ML-r2SCAN+rVV10 predicts that the (110) Sb2 Sc1 Y3 surface (Immm) has a work function of 3.28 eV.